## ZnIn2F4 (space group C2/c)
ML-r²SCAN shifted to the HSE06 gap results
refractive index n (λ → ∞): 2.31

## tetragonal Ca7 F16 Sr1 (space group I4/mmm)
ML-r²SCAN+rVV10 results
phonon free energy F<sub>ph</sub>(200 K): 35.2 meV per atom